{"formula": "cesium gallium selenide (CsGaSe2)", "sg": "C2/c", "xc": "ML-r2SCANh", "predicted band gap [eV]": 3.44}
{"formula": "(102)-oriented intermetallic Y5Co3 surface", "sg": "P4/ncc", "xc": "ML-r2SCAN meta-GGA", "surface energy [J/m2]": 1.15}
{"formula": "Rb2AsOF5", "sg": "I4mm", "xc": "ML-HSE06 hybrid DFT", "predicted band gap [eV]": 5.49}
{"formula": "GaPO3", "sg": "Cm", "xc": "ML-r2SCAN, quasi-harmonic to first order", "mean linear thermal expansion at 300 K by r2SCAN [10⁻⁶/K]": 13.5}